Estimates, from a fitted model

# ML-estimated band gap [eV]; ML-estimated Debye temperature [K]; ML-estimated atomic volume [Å³]; ML-estimated relative permittivity
lithium sodium rhenium oxide Li4.25Na0.75ReO6 is 2.81 490 9.2 14.7
potassium lutetium oxide KLuO2 is 5.97 390 15.3 12.0
Ba3Ag2Ge2S8 is 2.72 240 25 11.9
H1.9F0.1 is 12.81 170 11.7 3.03
Ge0.74Sn0.26O2 is 4.21 660 10.1 14.0
iron neodymium lead selenide FeNd2PbSe5 is 0.67 210 25 33.2
CMnNO is 3.66 370 12.7 8.6
Ca2Fe0.3Ga0.7ClO3 is 2.73 420 14.7 12.0
K2NaMo0.6Ru0.4F6 is 2.70 340 15.1 6.4
NaAgAl2GeS6 is 3.24 270 22 8.2
Si0.78Ge0.22O2 is 7.32 520 12.8 5.1
SnRbIBr2 is 1.85 130 39 19.6
InCsTe2O6 is 3.90 230 17.8 12.2
CuSbSe3Zn is 1.15 220 24 18.9
Pb0.2Ba1.8FeReO6 is 0.52 340 13.6 25.0
P4/nbm Na1.8Li1.2AgSn3Se8 is 1.69 180 26 14.1
K1.25Bi7.25Pb3.5S0.4Se14.6 is 0.49 170 29 120
manganese sodium tin selenide MnNa2Sn2Se6 is 1.65 170 28 11.7
NaSi2P3 is 1.98 390 21 12.4
titanium magnesium oxide Ti0.92Mg0.08O2 is 3.21 690 11.0 40.1
BaLi4In2O6 is 3.95 430 11.9 14.0
Ba1.96Ca0.04NiMoO6 is 2.21 430 13.0 18.0
DyCr3S6 is 0.90 370 17.6 18.9
Cr0.94Ga0.06AgP2S6 is 1.32 240 20 10.3
orthorhombic InHS (Pnma) is 2.32 190 21 14.3
CsGeBiSe4 is 1.46 140 32 19.4
Cs2WO0.6Cl5.4 is 1.24 140 30 6.8
RhBSb2O8 is 2.07 450 11.4 9.4
orthorhombic FeSbS3 (Pnma) is 0.80 260 21 29.3
Fm-3m Mn0.79Zn0.21O is 3.30 490 10.9 18.1
SbPRu is 0.59 460 17.6 29.7
Al2MnSe3S is 3.37 270 24 8.4